Predictions of a model fitted to DFT for known or invented materials (not calculations)

ML-DFT-r2SCAN predicts that ScPt on InGaP2(001) has an interface energy of 0.13 J/m².

ML-DFT-r2SCAN gives Gd on InAlAs2(110) an interface energy of -3.04 J/m².

ML-DFT-r2SCAN gives BeAu on Ge(111) an interface energy of 0.70 J/m².

ML-DFT-r2SCAN predicts that a Zr3Au contact to CdTe(110) has an interface energy of 0.21 J/m².

ML-DFT-r2SCAN predicts that a La2Ni3 contact to c-BN(001) has an interface energy of 2.81 J/m².

ML-DFT-r2SCAN gives a WGe2 contact to β-Ga2O3(-201) an interface energy of 1.52 J/m².

ML-DFT-r2SCAN predicts that an Au contact to BP(110) has an interface energy of 1.62 J/m².

ML-DFT-r2SCAN gives a TiP contact to diamond(001) an interface energy of 3.99 J/m².